Surrogate-model predictions

A nearest-neighbor pair of Si replacing a Hf atom and K replacing a Hf atom in monoclinic HfO2 was studied in estimated HSE06, where its binding energy for K_Hf(-3) + Si_Hf(0) → K_Hf–Si_Hf(-3) equals 1.42 eV.
One Si atom in place of a host O atom immediately neighbouring As substituting for Al in α-Al2O3 was studied in ML-estimated HSE06 (remark: shallow levels aren't counted), where its ε(+6/+4) − E_V equals 1.45 eV.
A defect pair of an interstitial lithium atom and a vanadium dopant on a silicon site in 4H-silicon carbide was studied in ML-estimated HSE06 hybrid DFT (remark: shallow levels aren't counted), where its (+1/0) donor level above the valence band equals 1.37 eV.
Within ML-estimated HSE06, the In_Hf-Ta_Hf complex in Hf0.5Zr0.5O2 in hafnia's polar orthorhombic form, with Hf and Zr in alternate (001) planes is found to have a pair binding energy (In_Hf(-1) + Ta_Hf(-1) → In_Hf–Ta_Hf(-2)) of -0.1 eV.